Machine-learning estimates, not calculations

4H-SiC, N on C's site next to interstitial K | ML-HSE06 | binding energy for N_C(+1) + K_i(+1) + 2 e⁻ → N_C–K_i(0) 0.43 eV
monoclinic HfO2, Y_Hf-N_i pair | ML-HSE06 | pair binding energy at total charge 0 0.56 eV